Estimates for ideal, clean interfaces

* Fm-3m Ca(110) grown on I4/m Zr5Te4(100): surrogate r2SCAN+rVV10 interfacial work of separation 1.13 J/m²
* Pm-3m ScRh3(111) grown on Pm-3m YbPd(111): surrogate r2SCAN+rVV10 interfacial work of separation 2.96 J/m²
* Fm-3m Cu(111) on Pm-3m TmTl(100): surrogate r2SCAN+rVV10 interfacial work of separation 2.8 J/m²
* P63/mmc Ho(0001) on Pnma Pt2Ge3(100): surrogate r2SCAN+rVV10 interfacial work of separation 4.1 J/m²
* I41/amd Sn(100) grown on Pm-3m ScAl3(111): surrogate r2SCAN+rVV10 interfacial work of separation 1.65 J/m²
* Pnnm CuSe2(010) grown on R-3 MgTiO3(01-12): surrogate r2SCAN+rVV10 (remark: this method failed a lab check: work of separation) interfacial work of separation 0.55 J/m²
* Pm-3m K3AuO(110) grown on Fd-3m Gd2Ti2O7(110): surrogate r2SCAN+rVV10 interfacial work of separation 1.24 J/m²
* I4/mmm In(101) grown on Im-3m Cr(110): surrogate r2SCAN+rVV10 interfacial work of separation 2.38 J/m²
* P4/mbm RbAlF4(100) grown on Pmn21 Cu3PSe4(110): surrogate r2SCAN+rVV10 interfacial work of separation 0.29 J/m²
* I-42d CdSnP2(100) grown on Fm-3m CaS(100): surrogate r2SCAN+rVV10 interfacial work of separation 0.38 J/m²
* P63/mmc Ru(0001) grown on Fm-3m AgCl(100): surrogate r2SCAN+rVV10 (remark: this method failed a lab check: work of separation) interfacial work of separation 1.38 J/m²
* Fd-3m Si(111) grown on P-3m1 SnSe2(0001): surrogate r2SCAN+rVV10 interfacial work of separation 1.48 J/m²